Surrogate-model predictions

Task: estimate the ML-estimated r²SCAN+rVV10 result for a cubic SrF2(111)/tetragonal Ba2HfS4(110) junction.
Answer: separation work 0.51 J/m^2

Task: estimate the ML-estimated r²SCAN+rVV10 result for an orthorhombic RuB2(001)/rhombohedral LiCoO2(10-14) junction (remark: this method failed a lab check: work of separation).
Answer: separation work 2.44 J/m^2

Task: estimate the ML-estimated r²SCAN+rVV10 result for a bcc W(111)/rhombohedral HgIn(11-20) junction.
Answer: separation work 2.84 J/m^2

Task: estimate the ML-estimated r²SCAN+rVV10 result for a cubic Li3Sb(110)/cubic RbF(100) junction.
Answer: separation work 0.44 J/m^2

Task: estimate the ML-estimated r²SCAN+rVV10 result for Pm-3m FeCo(110) on Pnma CsPbBr3(010) (remark: this method failed a lab check: work of separation).
Answer: separation work 1.06 J/m^2

Q: What does ML-estimated r²SCAN+rVV10 give for an orthorhombic Hf3AlN(001)/monoclinic Ag2SiS3(10-1) junction (remark: this method failed a lab check: work of separation)?
A: The separation work is 2.39 J/m^2.

Task: estimate the ML-estimated r²SCAN+rVV10 result for Ti(0001) on NbSi2(11−21) (C40 structure) (remark: this method has passed no lab check, and failed one on pairs that react).
Answer: ideal work of separation (W_sep) 4.37 J/m^2

Task: estimate the ML-estimated r²SCAN+rVV10 result for an orthorhombic Cu2GeTe3(101)/monoclinic TaTe2(20-1) junction.
Answer: separation work 0.47 J/m^2

Q: What does ML-estimated r²SCAN+rVV10 give for P-4m2 InGaSb2(100) [zincblende (110)] on C2/c SrAl4O7(001)?
A: The separation work is 1.08 J/m^2.

Task: estimate the ML-estimated r²SCAN+rVV10 result for a bcc Mo(100)/rock-salt HgPo(100) junction.
Answer: separation work 3.12 J/m^2

Q: What does ML-estimated r²SCAN+rVV10 give for a β′-NbRu(101)/orthorhombic Ag2GeO3(001) junction (remark: this method failed a lab check: work of separation)?
A: The separation work is 3.18 J/m^2.

Q: What does ML-estimated r²SCAN+rVV10 give for a MAX-phase Zr2InN(0001)/Td-TaIrTe4(001) junction?
A: The separation work is 1.63 J/m^2.

Task: estimate the ML-estimated r²SCAN+rVV10 result for a B27-TiB(101)/orthorhombic Nb3B4(001) junction.
Answer: separation work 4.01 J/m^2

Task: estimate the ML-estimated r²SCAN+rVV10 result for a cubic HfW2(110)/half-Heusler ZrCoBi(110) junction (remark: this method failed a lab check: work of separation).
Answer: separation work 3.75 J/m^2

Task: estimate the ML-estimated r²SCAN+rVV10 result for a tetragonal FeNi(001)/orthorhombic Cr3C2(101) junction.
Answer: separation work 4.97 J/m^2

Q: What does ML-estimated r²SCAN+rVV10 give for a cubic V3Sb(110)/cubic ZrO2(110) junction (remark: this method failed a lab check: work of separation)?
A: The separation work is 3.12 J/m^2.

Q: What does ML-estimated r²SCAN+rVV10 give for a CsCl-type NdCd(111)/tetragonal ZrH2(101) junction?
A: The separation work is 1.72 J/m^2.

Task: estimate the ML-estimated r²SCAN+rVV10 result for Pm-3m SrMg(110) on Pm-3m LaSn3(110).
Answer: separation work 1.52 J/m^2

Task: estimate the ML-estimated r²SCAN+rVV10 result for a tetragonal Ba2SnO4(001)/α-GaGeTe(0001) junction.
Answer: separation work 0.31 J/m^2

Q: What does ML-estimated r²SCAN+rVV10 give for an orthorhombic PtGe(001)/orthorhombic Pt2Ge3(100) junction?
A: The separation work is 2.63 J/m^2.

Q: What does ML-estimated r²SCAN+rVV10 give for a tetragonal MoO2(101)/CrB-type NiB(010) junction?
A: The separation work is 1.79 J/m^2.

Task: estimate the ML-estimated r²SCAN+rVV10 result for a tetragonal W2B(211)/bcc Cs(110) junction.
Answer: separation work 1 J/m^2

Q: What does ML-estimated r²SCAN+rVV10 give for a tetragonal Ti5Te4(110)/rhombohedral Ga2O3(01-12) junction (remark: this method failed a lab check: work of separation)?
A: The separation work is 1.05 J/m^2.

Task: estimate the ML-estimated r²SCAN+rVV10 result for a hexagonal AuSn(10-11)/hexagonal TaB2(10-12) junction.
Answer: separation work 2.71 J/m^2